{"compound": "Gd4Bi2O9", "space_group": "P-3m1, No. 164", "method": "ML-r2SCAN meta-GGA", "estimated direct gap Eg,dir with spin-orbit coupling included [eV]": 2.6}
{"compound": "Fr3InFeF9", "space_group": "Fm-3m, No. 225", "method": "ML-r2SCAN meta-GGA", "estimated direct gap Eg,dir with spin-orbit coupling included [eV]": 3.0}
{"compound": "Ag3CuS2", "space_group": "P-3m1, No. 164", "method": "ML-HSE06 hybrid DFT", "estimated direct gap Eg,dir with spin-orbit coupling included [eV]": 2.1}
{"compound": "potassium dichloroiodate (KICl2)", "space_group": "Pnma, No. 62", "method": "ML-r²SCAN+rVV10", "estimated direct gap Eg,dir with spin-orbit coupling included [eV]": 2.5}
{"compound": "BeGaBO4", "space_group": "R-3", "method": "ML-r2SCAN meta-GGA", "estimated direct gap Eg,dir with spin-orbit coupling included [eV]": 5.2}
{"compound": "Mg2PbO4", "space_group": "Pbam, No. 55", "method": "ML-r2SCAN meta-GGA", "estimated direct gap Eg,dir with spin-orbit coupling included [eV]": 2.1}
{"compound": "FrTcF8", "space_group": "P4/nmm, No. 129", "method": "ML-HSE06 hybrid DFT", "estimated direct gap Eg,dir with spin-orbit coupling included [eV]": 2.6}
{"compound": "ErBiTe3", "space_group": "R3m, No. 160", "method": "ML-HSE06 hybrid DFT", "remark": "4f levels left out", "estimated direct gap Eg,dir with spin-orbit coupling included [eV]": 0.4}
{"compound": "Ba5Bi2O8", "space_group": "I4/mmm", "method": "ML-HSE06 hybrid DFT", "estimated direct gap Eg,dir with spin-orbit coupling included [eV]": 1.3}
{"compound": "seleninyl fluoride (SeOF2)", "space_group": "Pca21, No. 29", "method": "ML-HSE06 hybrid DFT", "estimated direct gap Eg,dir with spin-orbit coupling included [eV]": 5.7}
{"compound": "Tl2Ga4Ag3Cl9", "space_group": "P21", "method": "ML-r²SCAN+rVV10", "estimated direct gap Eg,dir with spin-orbit coupling included [eV]": 2.7}
{"compound": "Mg3MoO6", "space_group": "R-3, No. 148", "method": "ML-HSE06 hybrid DFT", "estimated direct gap Eg,dir with spin-orbit coupling included [eV]": 3.9}
{"compound": "Zn2SnTe4", "space_group": "Ama2, No. 40", "method": "ML-r²SCAN+rVV10", "estimated direct gap Eg,dir with spin-orbit coupling included [eV]": 0.5}
{"compound": "Cs2Mo2O7", "space_group": "C2/m", "method": "ML-r²SCAN+rVV10", "estimated direct gap Eg,dir with spin-orbit coupling included [eV]": 4.3}
{"compound": "KSbH2Cl8", "space_group": "C2/m", "method": "ML-r²SCAN+rVV10", "estimated direct gap Eg,dir with spin-orbit coupling included [eV]": 2.5}
{"compound": "CaCd14Te32Pb", "space_group": "R-3, No. 148", "method": "ML-r²SCAN+rVV10", "estimated direct gap Eg,dir with spin-orbit coupling included [eV]": 0.9}
{"compound": "K2Sr3(CO3)3F2", "space_group": "P63/mmc, No. 194", "method": "ML-HSE06 hybrid DFT", "estimated direct gap Eg,dir with spin-orbit coupling included [eV]": 5.9}
{"compound": "FrK2Ta2SbO9", "space_group": "P-6, No. 174", "method": "ML-r2SCAN meta-GGA", "estimated direct gap Eg,dir with spin-orbit coupling included [eV]": 3.4}
{"compound": "Na3IO5", "space_group": "Cmcm, No. 63", "method": "ML-r2SCAN meta-GGA", "estimated direct gap Eg,dir with spin-orbit coupling included [eV]": 2.6}
{"compound": "lithium hexafluoroplatinate(IV) (Li2PtF6)", "space_group": "P-31m, No. 162", "method": "ML-r²SCAN+rVV10", "estimated direct gap Eg,dir with spin-orbit coupling included [eV]": 3.0}
{"compound": "NpSbO5", "space_group": "C2/c, No. 15", "method": "ML-r2SCAN meta-GGA", "estimated direct gap Eg,dir with spin-orbit coupling included [eV]": 1.1}
{"compound": "Ba4Ta2O9", "space_group": "C2/c, No. 15", "method": "ML-HSE06 hybrid DFT", "estimated direct gap Eg,dir with spin-orbit coupling included [eV]": 5.2}
{"compound": "InBiO3", "space_group": "R3m, No. 160", "method": "ML-HSE06 hybrid DFT", "estimated direct gap Eg,dir with spin-orbit coupling included [eV]": 4.1}
{"compound": "BaYZn3GaO7", "space_group": "P63mc", "method": "ML-GW (G0W0@r²SCAN)", "estimated direct gap Eg,dir with spin-orbit coupling included [eV]": 4.7}